Sc5Ir4Au [P4/mmm] was studied in ML-DFT (r2SCAN), where its Drude plasma frequency equals 4.05 eV. Bi3SiS6 [Cmc21] was studied in ML-r2SCAN+rVV10, where its Drude plasma frequency equals 2.08 eV. Within ML-DFT (r2SCAN), Y6NiIn2 [P-62m] is found to have a Drude plasma frequency of 2.62 eV. WNbSi2As2 [P1] was studied in ML-DFT (r2SCAN), where its Drude plasma frequency equals 2.63 eV.